GeTeSe3 in Pnma by ML-r2SCAN+rVV10 -> estimated bandgap volume deformation potential αV 1.34 eV